Estimates from a network trained on simulations for possibly hypothetical materials

With ML-r2SCAN+U, we obtain for Mn₃Ag₂O₈ (C2/m, no. 12) an elastic constant C13 of 107 GPa. With ML-DFT-r2SCAN, we obtain for Pt₂Y₂Si (P4/mbm, no. 127) an elastic constant C13 of 96 GPa.